Surrogate-model predictions

Calculations on a nearest-neighbor pair of a beryllium interstitial and silicon replacing a hafnium atom in m-HfO2 with ML-estimated HSE06 yield a binding energy in the neutral charge state of 2.04 eV.